Machine-learning estimates, not calculations

RuAl(110) on GeO2(0001) (quartz structure) was studied in surrogate r²SCAN+rVV10 (remark: this method failed a lab check: a work of adhesion's change between two substrates), where its work of separation equals 0.56 J/m².
Within surrogate r²SCAN+rVV10, a film of VB(001) on tetragonal BaTiO₃(210) (remark: this method failed a lab check: work of separation) is found to have a work of separation of 2.28 J/m².
Fm-3m Ir(110) on F-43m GaAs(111)A was studied in surrogate r²SCAN+rVV10 (remark: this method failed a lab check: work of separation), where its work of separation equals 3.26 J/m².
Within surrogate r²SCAN+rVV10, a film of Rb₂TeCl₆(110) on GaSb(110) is found to have a work of separation of 0.6 J/m².
a film of Nb₂AlC(0001) on Pa(110) was studied in surrogate r²SCAN+rVV10, where its work of separation equals 4.22 J/m².
Pm-3m LuPd(110) on Pm-3m CsBr(100) was studied in surrogate r²SCAN+rVV10 (remark: this method failed a lab check: work of separation), where its work of separation equals 0.44 J/m².
a film of K(111) on Sr₂NBr(0001) was studied in surrogate r²SCAN+rVV10 (remark: this method failed a lab check: work of separation), where its work of separation equals 0.43 J/m².
a film of Ba₂BiSbO₆(10-11) on ThSiO₄(110) was studied in surrogate r²SCAN+rVV10, where its work of separation equals 1.28 J/m².